Rough figures, taken from calculations and perturbed at random.

Checked the approximate HSE06 E_mig within the (1 0 0) plane for Br migration by the interstitial mechanism in HfO2 (P21/c, monoclinic, charge +1) and got about 1.3 eV.
Here the 3D migration barrier for H hopping between interstitial positions in fluorite-type calcium fluoride (1+ charge state) is given by approximate r2SCAN as about 0.6 eV.
Going by approximate r2SCAN, the 3D migration barrier for Sb hopping between interstitial positions in gallium(III) phosphide (1- charge state) should be 2.3 eV.
Going by approximate r2SCAN, the 3D migration barrier for Cr migration by the interstitial mechanism in ZnSe (F-43m, zinc-blende, charge +2, unpaired electrons: 4) should be 0.4 eV.
Q: What is the approximate r2SCAN 3D migration barrier for Mn hopping between interstitial positions in magnesia (2+ charge state, unpaired electrons: 5)? A: 0.68 eV.
Estimated 3D migration barrier for v_Si-mediated Ga_Si diffusion in silicon (neutral charge state, unpaired electrons: 1) (approximate r2SCAN): 1.21 eV.
Approximate r2SCAN predicts the 3D migration barrier for Pt hopping between interstitial positions in wurtzite beryllia (2+ charge state) to be about 1.2 eV.
The table lists the approximate r2SCAN E_mig within the (0 0 1) plane for P migration by the interstitial mechanism in InGaAs2 (P-4m2, ordered zinc-blende, charge +1) as about 1.4 eV.
For the 3D migration barrier for v_Ti-mediated Re_Ti diffusion in titanium mononitride, the approximate r2SCAN value is 4.26 eV.
If approximate r2SCAN is used for Cu hopping between interstitial positions in tetragonal zirconium oxide (2+ charge state, unpaired electrons: 1) (remark: r2SCAN's barrier changed by +0.36 eV from the smaller supercell to the larger, so it may not be converged in the cell's size; With this defect the whole of the smaller supercell can distort from the tetragonal structure, and fall in r2SCAN by 0.7 eV; The lowest form's or the saddle's largest moves, in the smaller cell and then in HSE06, add up to over 0.8 Å, so HSE06's value is less sure), the resulting 3D migration barrier is 1.74 eV.
The E_mig within the (0 0 1) plane that approximate r2SCAN assigns to P hopping between interstitial positions in gallium(III) nitride (1- charge state) (remark: In r2SCAN a form with the displaced host atom further from the guest, or the host further rearranged, lies up to 0.5 eV below the lowest compact form) is about 1.51 eV.
The value we adopt for the approximate HSE06 3D migration barrier of As migration by the interstitial mechanism in Cu2O (Pn-3m, cuprite, charge -1) (remark: The lowest form's or the saddle's largest moves, in the smaller cell and then in HSE06, add up to over 0.8 Å, so HSE06's value is less sure) is 0.70 eV.
When Ni hopping between interstitial positions in magnesia (2+ charge state, unpaired electrons: 2) is treated with approximate HSE06, the 3D migration barrier is about 0.60 eV.
[approximate r2SCAN] The 3D migration barrier for Hf hopping between interstitial positions in diamond-cubic carbon (neutral charge state) is about 3.22 eV.
